Within ML-r2SCAN with HSE06 band edges, interstitial C in C18H20N4 (P-1) (in the growth that favours it most) (remark: further charges may be stable) is found to have a formation energy with Fermi level in mid gap of 2.72 eV.

Within ML-DFT-r2SCAN, Hf2ZnPt3 (P4/mmm) is found to have a plasma frequency of 5.55 eV.

Within ML-DFT-HSE06, Ra2Pt3O8 (C2/m) is found to have a predicted band gap of 2.45 eV.

Pm-3m HfEr(100) on P-6m2 MoP(10-10) was studied in ML-r2SCAN+rVV10 (remark: this method failed a lab check), where its work of separation equals 4.08 J/m².